Estimates, from a fitted model

For each compound: ML-estimated highest Raman-active frequency [cm-1]; ML-estimated thermal expansion coefficient α [10⁻⁶/K]
NaZrC2 1100 12
GaCa3N3 670 13
W7MoS16 460 7.1
CdSe0.68S0.32 270 4.1
RbBr4I 220 47
CaHo2O4 640 11
GeP2 430 13
TbSCl [P4/nmm] 310 16
Ba1.7033Yb0.1087H2.618I 950 20
Cd3PCCl7 890 25
BiN5O14 1800 24
CrGeS3 440 11
FeAlS3 480 12
BiVS3 370 13
Co0.15Fe2.85O4 [Fd-3m] 650 10
Ga2(SiN2)3 [R-3c] 1000 3.6
CsGe3HSe7 850 21
CsSbBr3 200 32
TiGd4Si2O9F6 [Cmcm] 1000 7.5
Zn0.1Hg0.9Te 170 5.7
BaVTi2O6 730 11
Mo2Se0.05S2.95 440 11
B0.9Ge0.1 1100 6.3
Sr2Fe0.4Ni0.6TeO6 760 11
Li2ZrMoO6 860 14
Li2B29 1100 7.1
Ba3Ta1.9Nb0.1ZnO9 810 10
Pt2HgLi4I2Br12 310 32
CuMn3H6O10 2300 14
Nb2CaMn3O9 780 9
CoV3MgNa3O11 930 14
Ni2Ge0.2Si0.8O4 900 10